Estimates for ideal, clean interfaces

| Formula | Method | Remark | Result |
|---|---|---|---|
| Pm-3m NdCd(110) on top of P63/mcm Ti5Si3(10-11) | surrogate r²SCAN+rVV10 | - | work of interfacial separation 2.5 J m-2 |
| Imma Zn2SnO4(010) [spinel (110)] on top of Cmc21 Al4CO4(010) | surrogate r²SCAN+rVV10 | - | work of interfacial separation 1.93 J m-2 |
| P42/mnm MoO2(101) on R-3c InF3(0001) | surrogate r²SCAN+rVV10 | this method failed a lab check: work of separation | work of interfacial separation 1.55 J m-2 |
| Ag(001)/cubic perovskite-type KMgF3(110) | surrogate r²SCAN+rVV10 | this method failed a lab check: a work of adhesion's change between two substrates | work of separation (WoS) 0.46 J m-2 |
| Ca(001)/anti-rutile-type Ti2N(101) | surrogate r²SCAN+rVV10 | this method has passed no lab check, and failed one on pairs that react | work of separation (WoS) 1.8 J m-2 |
| Fd-3m Co3O4(110) on top of F-43m InP(110) | surrogate r²SCAN+rVV10 | - | work of interfacial separation 1.77 J m-2 |
| I4/mmm In(110) on top of I41/amd YSi2(103) | surrogate r²SCAN+rVV10 | - | work of interfacial separation 1.08 J m-2 |
| I-4 Ni3P(100) on top of Fm-3m SrS(100) | surrogate r²SCAN+rVV10 | this method failed a lab check: work of separation | work of interfacial separation 1.38 J m-2 |
| Im-3m Nb(111) on top of Cmcm NbB(010) | surrogate r²SCAN+rVV10 | - | work of interfacial separation 4.64 J m-2 |
| Al(111)/ZrO2(101) (tetragonal zirconia type) | surrogate r²SCAN+rVV10 | this method failed a lab check: a work of adhesion's change between two substrates | work of separation (WoS) 1.02 J m-2 |
| P63/mmc Os(10-11) on R-3m RbSmSe2(10-11) | surrogate r²SCAN+rVV10 | this method failed a lab check: work of separation | work of interfacial separation 1.41 J m-2 |
| F-43m InP(110) on top of Fm-3m Na2S(111) | surrogate r²SCAN+rVV10 | - | work of interfacial separation 0.35 J m-2 |
| P-6m2 MoP(0001) on top of Fm-3m NiSi2(110) | surrogate r²SCAN+rVV10 | - | work of interfacial separation 4.35 J m-2 |
| P21/c Co2Al9(011) on Fm-3m YP(100) | surrogate r²SCAN+rVV10 | - | work of interfacial separation 1.41 J m-2 |
| Pm-3n Mo3Ge(100) on top of Pnma Ni2Si(001) | surrogate r²SCAN+rVV10 | - | work of interfacial separation 4.58 J m-2 |
| Cc Ga2Se3(010) on top of P3121 GaPO4(0001) | surrogate r²SCAN+rVV10 | - | work of interfacial separation 0.75 J m-2 |